# Approximate values from a learned model for real and hypothetical materials

Q: What does ML-r2SCAN meta-GGA give for amorphous SiO2/HfO2 with an oxide layer of 75% Zr and 25% Li (remark: a learned potential made the glass; this method failed a lab check; the HfO2 is largely crystalline)?
A: The gate threshold voltage shift is -0.36 V.

Q: What does ML-r2SCAN with HSE06 band edges give for HfPd3 on H-terminated diamond(001) (remark: this method failed a lab check)?
A: The electron injection barrier is 4.7 eV.

Q: What does ML-r2SCAN meta-GGA give for Zr<sub>3</sub>Co<sub>2</sub>Ge<sub>3</sub>(100) (C2/m)?
A: The work function is 4.0 eV.

Task: estimate the ML-r2SCAN+U result for Li<sub>3</sub>MnSbO<sub>6</sub> (C2).
Answer: estimated bandgap 2.9 eV

Q: What does ML-HSE06 hybrid DFT give for a neutral vacant selenium site in MnZn<sub>4</sub>Se<sub>4</sub>S (Imm2) (Se-rich)?
A: The formation enthalpy is 3.8 eV.

Q: What does ML-r2SCAN+rVV10 give for melt-quenched amorphous B<sub>0.4</sub>P<sub>0.09</sub>C<sub>0.35</sub>N<sub>0.16</sub> (2.765 g/cc) (remark: a learned potential made the glass)?
A: The formation energy relative to the pure elements is 0.0 eV per atom.

Q: What does ML-r2SCAN meta-GGA give for Eu<sub>5</sub>AsS<sub>4</sub> (Immm)?
A: The B<sub>0</sub> is 56 GPa.

Q: What does ML-r2SCAN with HSE06 band edges give for F on S's site in CsCuSnS3 (Cmcm) (in the growth that favours it most) (remark: further charges may be stable)?
A: The formation energy for E<sub>F</sub> in the middle of the band gap is 0.6 eV.

Task: estimate the ML-r2SCAN+rVV10 result for melt-quenched amorphous Zn<sub>0.43</sub>Sn<sub>0.29</sub>In<sub>0.28</sub>O<sub>1.43</sub> (remark: a learned potential made the glass).
Answer: formation energy relative to the pure elements -1.7 eV per atom

Q: What does ML-r2SCAN+rVV10 with HSE06 band edges give for monolayer PtSe2 on Al(111) (remark: this method failed a lab check)?
A: The electron injection barrier is 0.8 eV.

Task: estimate the ML-r2SCAN meta-GGA result for VAlRuPt (R-3m).
Answer: E<sub>form</sub> -0.7 eV per atom

Task: estimate the ML-HSE06 + SOC result for the In<sub>0.0625</sub>Al<sub>0.4375</sub>Ga<sub>0.5</sub>N–In<sub>0.1875</sub>Ga<sub>0.8125</sub>N heterointerface, pseudomorphic on AlN(0001) (remark: this method failed a lab check).
Answer: conduction band offset (In<sub>0.1875</sub>Ga<sub>0.8125</sub>N relative to In<sub>0.0625</sub>Al<sub>0.4375</sub>Ga<sub>0.5</sub>N) -0.8 eV